The numbers that follow are not calculations or measurements: all are machine-learned estimates of what the specified method would give. Some random noise has been added.

Within the ML-r2SCAN approximation, the relaxed work of separation (cost per unit area of detaching the film, with the impurity on the more favourable face) for the TiN(001)/tetragonal zirconia-type HfO2(101) interface after the addition of 1.1e15 C atoms per square centimetre (remark: not checked against measurements) takes the value about 0.4 J/m².
We consider CuAu(101) on LaAlO3(10-10) (rhombohedral perovskite structure) with 5.0 O atoms per square nanometre trapped beneath the film (remark: not checked against measurements), for which the ML-r2SCAN work of separation (relaxed, with the impurity staying on whichever surface gives the lower energy) is 0.9 J/m².
Within the ML-r2SCAN approximation, the relaxed work of separation (cost per unit area of detaching the film, with the impurity on the more favourable face) for Pt(111) on YOF(0001) (rhombohedral oxyfluoride structure) with 3.5e14 S atoms per square centimetre where the two meet (remark: not checked against measurements) takes the value 0.2 J/m².
The relaxed work of separation (cost per unit area of detaching the film, with the impurity on the more favourable face) obtained with ML-r2SCAN for the interface between Sn(100) and MoB2(10-14) (rhombohedral MoB2 structure) containing 1/3 ML of H (remark: not checked against measurements) is about 1.0 J/m².
The predicted relaxed work of adhesion for TiN(001) in contact with caesium chloride-type RuSi(110) across an interface containing Mn at 5.6 atoms per nm² (remark: not checked against measurements), using ML-r2SCAN, is 2.2 J/m².
Q: What is the ML-r2SCAN separation energy per unit area (after relaxation, impurity kept on the side that minimizes the energy) for a layer of In(101) on a substrate of MoC(10-11) (tungsten carbide structure) with a sheet density of 1.4e15 F atoms per cm² sandwiched between them (remark: not checked against measurements)? A: about 1.0 J/m2.
In the case of Si2N2O(110) (sinoite structure) covered first with 1.4e15 atoms/cm² of C and then with Sc(0001) (remark: this method failed its lab check), the work of separation (relaxed, with the impurity staying on whichever surface gives the lower energy) from ML-r2SCAN+rVV10 is about 1.3 J/m².
The ML-r2SCAN prediction for the work of separation (relaxed, with the impurity staying on whichever surface gives the lower energy) of Au(001)/NaCl(110) (rock salt structure) with 7.6 O atoms per square nanometre between film and substrate (remark: not checked against measurements) is 0.2 J/m².
[ML-r2SCAN] The work of separation after relaxation for the Tl(0001)/lithium niobate-type LiTaO3(10-10) boundary decorated with F at an areal density of 9.9 nm^-2 (remark: not checked against measurements) is about 0.6 J/m².
For a system consisting of Pb(001) on MnP-type NiSi(111) with B at an areal density of 7.9 nm^-2 where the two meet (remark: not checked against measurements), the ML-r2SCAN work of separation (relaxed separated slabs minus the joined interface, per unit area, with the impurity on its preferred side) is 0.7 J/m².
In the ML-r2SCAN+rVV10 description of Ag(111) on Ni2B(112) (CuAl2 structure) with a sheet density of 5.0e14 N atoms per cm² trapped beneath the film (remark: this method has passed no lab check, and failed one on pairs that react), the work of separation is about 1.8 J/m².
Estimated relaxed separation energy per unit area for the RuAl(110)/NiGe(011) (MnP structure) boundary decorated with 0.36 ML of N (remark: not checked against measurements) (ML-r2SCAN): 1.5 J/m².
Note on a layer of TiN(001) on a substrate of HfO2(100) (polar orthorhombic hafnia structure) with a sheet density of 4.7e14 C atoms per cm² sandwiched between them (remark: not checked against measurements): relaxed work of adhesion with ML-r2SCAN is 1.4 J/m².
For the Rh(111)-on-Hf-ended SrHfO3(101) (orthorhombic perovskite structure) interface carrying an amount of Zr equivalent to 0.57 ML (remark: this method failed a lab check: a work of adhesion's change between two substrates), the relaxed work of separation (impurity left on the energetically preferred surface) at the ML-r2SCAN+rVV10 level of theory is about 2.20 J/m².
